Surrogate-model predictions

Substitutional O on the As sublattice beside O at an As site in zinc-blende GaAs (F-43m) was studied in ML-HSE06, where its binding energy of the complex formed via O_As(+1) + O_As(+1) → O_As–O_As(+2) equals 0.16 eV. Within ML-predicted HSE06, a complex of an extra, interstitial copper atom and a lithium atom at an interstitial site in α-quartz SiO2 is found to have a charge-conserving binding energy for Cu_i(-1) + Li_i(-1) → Cu_i–Li_i(-2) of -0.05 eV. Within estimated HSE06, W substituting for Ca and one Te atom in place of a host F atom on neighbouring sites in fluorite CaF2 is found to have a pair binding energy (Te_F(+1) + W_Ca(+2) → Te_F–W_Ca(+3)) of 0.11 eV. Within ML-predicted HSE06, B on Si's site next to interstitial K in SiGe, ordered as zinc blende (the real alloy is random) is found to have a binding energy associated with B_Si(-1) + K_i(+1) → B_Si–K_i(0) of 0.36 eV. The Na-on-Al substitution paired with one Sn atom in place of a host Al atom at nearest-neighbour distance in rhombohedral perovskite LaAlO3 was studied in ML-HSE06, where its pair binding energy for a Fermi level at the valence band's top equals -0.14 eV. Within ML-estimated HSE06, a nearest-neighbor pair of a Zn atom occupying a Zr site and C replacing an O atom in baddeleyite (ZrO2) is found to have a neutral binding energy of 5.88 eV. Within estimated HSE06, the Be-on-C substitution adjacent to Se substituting for C in diamond is found to have a binding energy (positive if they attract) (Be_C(-1) + Se_C(+2) → Be_C–Se_C(+1)) of 4.05 eV. The Hf_In-Sn_In pair in CuAu-type InGaAs2 (an ordered alloy) was studied in ML-HSE06, where its binding energy (positive if they attract) (between neutral defects) equals -0.27 eV.